Surrogate-model predictions

diamond (C), Au-vacancy complex by ML-estimated hybrid DFT (HSE06) -> binding energy (positive if they attract) (Au_C(-2) + v_C(-2) → Au_C–v_C(-4)) 5.91 eV
diamond cubic Si [Fd-3m], interstitial Cr next to interstitial N by ML-predicted hybrid DFT (HSE06) -> binding energy (positive if they attract) (between neutral defects) 2.17 eV
rhombohedral LaAlO₃ [R3̄c, No. 167], complex formed by a Ge-for-La substitution and a Mg-for-Al substitution by estimated hybrid DFT (HSE06) -> binding energy (positive if they attract) (Ge_La(-1) + Mg_Al(-1) → Ge_La–Mg_Al(-2)) 0.13 eV
zircon (ZrSiO₄), complex formed by a Nb-for-Zr substitution and a K interstitial defect by surrogate hybrid DFT (HSE06) -> binding energy (positive if they attract) (Nb_Zr(-1) + K_i(+1) → Nb_Zr–K_i(0)) 0.83 eV
AlN, complex formed by a Cd-for-Al substitution and a H interstitial defect by estimated hybrid DFT (HSE06) (remark: shallow levels aren't counted) -> transition level above valence band (+1/0) 0.21 eV
4H-SiC, complex formed by the C vacancy and a K interstitial defect by ML-predicted hybrid DFT (HSE06) (remark: shallow levels aren't counted) -> transition level above valence band (+1/0) 1.89 eV
sapphire (Al₂O₃), complex formed by a Si-for-Al substitution and a Si-for-Al substitution by ML-estimated hybrid DFT (HSE06) (remark: shallow levels aren't counted) -> transition level above valence band (0/-2) 6.9 eV
MgO, interstitial Ge (Geᵢ) diffusion, q = -2 by ML-predicted hybrid DFT (HSE06) -> migration barrier 1.15 eV
GaP, vacancy-assisted diffusion of substitutional Lu on Ga sites, q = -3 by estimated DFT (r2SCAN) -> migration barrier 2.29 eV
GaN, complex formed by a Mn-for-Ga substitution and a Re-for-Ga substitution by ML-hybrid DFT (HSE06) -> binding energy (positive if they attract) (Fermi level at the valence band's top) -1.28 eV
c-In₂O₃, complex formed by a Be-for-In substitution and a Cd-for-In substitution by ML-hybrid DFT (HSE06) (remark: shallow levels aren't counted) -> transition level above valence band (-1/-2) 1.7 eV
baddeleyite-type HfO₂, complex formed by a Be-for-Hf substitution and a Ca-for-Hf substitution by ML-hybrid DFT (HSE06) -> binding energy (positive if they attract) (Fermi level at the host's own trapped hole's level) 1.4 eV
alpha-quartz GeO2 [P3121], Be on Ge's site next to S on O's site by ML-predicted hybrid DFT (HSE06) -> binding energy (positive if they attract) (Be_Ge(+1) + S_O(+2) → Be_Ge–S_O(+3)) 4.5 eV
monoclinic ZrO₂ [P2₁/c, No. 14], complex formed by a Ta-for-Zr substitution and a Co interstitial defect by surrogate hybrid DFT (HSE06) (remark: shallow levels aren't counted) -> transition level above valence band (-1/-2) 5.13 eV
AlAs, complex formed by a Li-for-Al substitution and a Zn-for-Al substitution by ML-estimated hybrid DFT (HSE06) -> binding energy (positive if they attract) (Li_Al(0) + Zn_Al(-1) → Li_Al–Zn_Al(-1)) 0.09 eV
alpha-quartz SiO₂ [P3₂21, No. 154], complex formed by a Li interstitial defect and a Na interstitial defect by ML-estimated hybrid DFT (HSE06) -> binding energy (positive if they attract) (Li_i(-1) + Na_i(+1) → Li_i–Na_i(0)) 2.18 eV